Surrogate-model predictions

ML-r2SCAN+rVV10 gives Pm-3m RuAl(111) on Cmcm YSi(001) a work of separation W$_{sep}$ of 3.9 J m-2.
ML-r2SCAN+rVV10 gives rhombohedral LaSb$_{5}$O$_{12}$ (10$\bar{1}$4) on a rhombohedral GaF$_{3}$ (01$\bar{1}$2) substrate a work of separation W$_{sep}$ of 0.7 J m-2.
ML-r2SCAN+rVV10 predicts that Fm-3m SrS(100) on F-43m TaRuSb(110) has a work of separation W$_{sep}$ of 1 J m-2.
ML-r2SCAN+rVV10 predicts that Zn (0001) on a Sn-ended SrSnO$_{3}$ (010) substrate (remark: this method failed a lab check: a work of adhesion's change between two substrates) has a work of separation W$_{sep}$ of 1.2 J m-2.